Neural-network predictions for possibly hypothetical materials:

[ML-r2SCAN] Nb15O37 (#176): ω_p = 0.72 eV
[ML-r²SCAN with HSE06 band edges] PdSb2/Ge(111) interface (remark: this method failed a lab check): n-type SBH = 0.70 eV